Output of a DFT surrogate for possibly hypothetical materials

Calculations on Ba3Se2F2 [R32, rhombohedral] with ML-r2SCAN+rVV10 yield a second-order elastic constant C44 of 23.2 GPa. With ML-r2SCAN+U, we obtain for K2LiCrF6 [Fm-3m, cubic] an energy distance to the next-lowest conduction band with the same spin orientation of 0.07 eV. Calculations on Zr2Ir5AlB2 [P4/mbm, tetragonal] with ML-r²SCAN yield a L* of 75.5. With ML-r²SCAN, we obtain for La3Mg4Cu4 [Immm] a R(633 nm) of 66.2 %. With ML-r²SCAN, we obtain for Sc2Co2In [P6_3/m, hexagonal] a SOC-corrected cohesive energy of 4.19 eV atom⁻¹. With ML-r2SCAN with HSE06's shift, we obtain for amorphous Hf85Fe15 oxide (remark: a learned potential made the glass; this method failed a lab check) a refractive index at 633 nm of 2.104. With ML-r²SCAN, we obtain for CsAlTe3 [P2_1/c, monoclinic] a maximum phonon frequency of 346 cm⁻¹. Calculations on Cs2ReH9 [P-62m, hexagonal] with ML-HSE yield a predicted minimum vertical band gap in the presence of SOC of 6.08 eV.